Machine-learning estimates, not calculations

1. α-quartz SiO2 [P3221], K on Si's site next to Sn on Si's site: estimated HSE06 hybrid DFT complex binding energy for neutral pair from neutral constituents (positive if bound) 0.83 eV
2. 4H-SiC [P6_3mc, #186], Ti(C)-O(i) complex: estimated HSE06 hybrid DFT complex binding energy for (Ti(C)–O(i))^{0} formed from Ti(C)^{0} + O(i)^{0} (positive if bound) 1.11 eV
3. rutile TiO2 [P42/mnm], Ge on Ti's site next to Y on Ti's site: ML-predicted HSE06 hybrid DFT complex binding energy for (Ge(Ti)–Y(Ti))^{0} formed from Ge(Ti)^{0} + Y(Ti)^{0} (positive if bound) 0.08 eV
4. sinoite (Si2N2O), Ga(O)-Zn(Si) complex: ML-predicted HSE06 hybrid DFT complex binding energy for (Ga(O)–Zn(Si))^{2+} formed from Ga(O)^{2+} + Zn(Si)^{0} (positive if bound) 4.89 eV
5. ceria (CeO2) [Fm-3m], B on Ce's site next to Sr on Ce's site: ML-estimated HSE06 hybrid DFT complex binding energy for (B(Ce)–Sr(Ce))^{2-} formed from B(Ce)^{0} + Sr(Ce)^{2-} (positive if bound) 0.75 eV
6. ZnS [F-43m, #216], Mo diffusing interstitially, zinc-blende, charge state +1: estimated r2SCAN meta-GGA migration barrier 1 eV
7. hexagonal BN, In(B)-Li(B) complex: surrogate HSE06 hybrid DFT (remark: shallow levels aren't counted) (2+/1+) defect level above the top of the valence band 0.19 eV
8. tetragonal TiSrO3, C(O)-F(O) complex: ML-HSE06 hybrid DFT (remark: shallow levels aren't counted) (1+/1-) defect level above the top of the valence band 2.67 eV
9. C [Fd-3m, #227], O(C)-Co(i) complex: ML-estimated HSE06 hybrid DFT (remark: shallow levels aren't counted) (1+/0) defect level above the top of the valence band 2.12 eV
10. GaAs [F-43m, #216], Cr diffusing interstitially, zinc-blende, charge state +2: estimated r2SCAN meta-GGA migration barrier 0.87 eV
11. wurtzite AlN [P63mc], Fe on Al's site next to interstitial N: ML-HSE06 hybrid DFT complex binding energy for (Fe(Al)–N(i))^{1-} formed from Fe(Al)^{0} + N(i)^{1-} (positive if bound) 0.95 eV
12. rutile SnO2 [P42/mnm], La on Sn's site next to a vacancy of Sn: ML-HSE06 hybrid DFT complex binding energy for (La(Sn)–V(Sn))^{1+} formed from La(Sn)^{1+} + V(Sn)^{0} (positive if bound) 3.01 eV
13. cubic Sc2O3 [Ia-3, #206], Cl(O)-Mo(Sc) complex: ML-estimated HSE06 hybrid DFT (remark: shallow levels aren't counted) (4+/3+) defect level above the top of the valence band 1.51 eV
14. MgO [Fm-3m], P on O's site next to interstitial K: ML-HSE06 hybrid DFT complex binding energy for (P(O)–K(i))^{6+} formed from P(O)^{5+} + K(i)^{1+} (positive if bound) -1.27 eV
15. beta-Ga2O3, Ag(Ga)-Sn(Ga) complex: ML-estimated HSE06 hybrid DFT complex binding energy for neutral pair from neutral constituents (positive if bound) 3.14 eV
16. SnO [P4/nmm, #129], Bi diffusing interstitially, tetragonal, charge state +3: estimated r2SCAN meta-GGA migration barrier 1.15 eV
17. wurtzite ZnO [P63mc], Y on Zn's site next to interstitial Cr: ML-HSE06 hybrid DFT (remark: shallow levels aren't counted) (4+/3+) defect level above the top of the valence band 0.11 eV
18. α-Al2O3, Sr(Al)-V(O) complex: ML-HSE06 hybrid DFT (remark: shallow levels aren't counted) (1-/2-) defect level below the bottom of the conduction band 0.15 eV
19. hexagonal La2O3, Se(O)-V(La) complex: surrogate HSE06 hybrid DFT (remark: shallow levels aren't counted) (1+/1-) defect level above the top of the valence band 2.26 eV
20. ferroelectric orthorhombic HfO2, Sr(Hf)-Fe(i) complex: surrogate HSE06 hybrid DFT (remark: shallow levels aren't counted) (3+/2+) defect level above the top of the valence band 0.4 eV
21. wurtzite GaN, Sc(Ga)-O(i) complex: ML-HSE06 hybrid DFT complex binding energy for (Sc(Ga)–O(i))^{2-} formed from Sc(Ga)^{0} + O(i)^{2-} (positive if bound) 0.81 eV
22. AlAs [F-43m, #216], Al-vacancy-assisted migration of Al-site Ni, zinc-blende, charge state -2: surrogate r2SCAN meta-GGA migration barrier 1.92 eV
23. MoS2 [P6_3/mmc, #194], Ru diffusing interstitially, bulk 2H, charge state 0: surrogate r2SCAN meta-GGA migration barrier 1.34 eV
24. cubic Y2O3 [Ia-3, #206], K(Y)-C(i) complex: ML-HSE06 hybrid DFT (remark: shallow levels aren't counted) (3-/4-) defect level above the top of the valence band 4.77 eV